Estimates for ideal, clean interfaces

estimated r²SCAN+rVV10 predicts that I4/m Nb4N5(001) on P43212 ZnP2(001) (remark: this method failed a lab check: work of separation) has a work of separation of 1.12 J/m².
estimated r²SCAN+rVV10 gives the fluorite-structured CoSi2(110)–Tl(0001) interface (remark: this method has passed no lab check, and failed one on pairs that react) a work of separation of 1.45 J/m².
estimated r²SCAN+rVV10 gives a film of cubic ZrMo2(111) on tetragonal Zr2Ni(110) a work of separation of 5.38 J/m².
estimated r²SCAN+rVV10 gives a film of pyrite-type PdSb2(100) on trigonal Co2AlSi2(11-20) a work of separation of 1.67 J/m².
estimated r²SCAN+rVV10 gives a film of L12 ThRh3(100) on tetragonal MnPd(001) a work of separation of 5.7 J/m².
estimated r²SCAN+rVV10 predicts that Fm-3m SrTe(100) on Fm-3m KI(110) has a work of separation of 0.26 J/m².
estimated r²SCAN+rVV10 gives a film of tetragonal Zr3Te(110) on perovskite PrScO3(001) (remark: this method failed a lab check: work of separation) a work of separation of 2.06 J/m².
estimated r²SCAN+rVV10 predicts that a film of cubic MgPd(100) on hexagonal TiB2(10-11) has a work of separation of 3.05 J/m².
estimated r²SCAN+rVV10 predicts that a film of body-centered tetragonal In(101) on cubic Si(100) (remark: this method failed a lab check: work of separation) has a work of separation of 1.45 J/m².
estimated r²SCAN+rVV10 gives a film of rutile RuO2(110) on orthorhombic FeB(110) a work of separation of 3.04 J/m².
estimated r²SCAN+rVV10 gives a film of tetragonal MoSi2(110) on MoSi2-type TaNi2(110) a work of separation of 4.79 J/m².
estimated r²SCAN+rVV10 gives a film of tetragonal YB4(100) on hexagonal CdS(0001)A (remark: this method failed a lab check: work of separation) a work of separation of 2.06 J/m².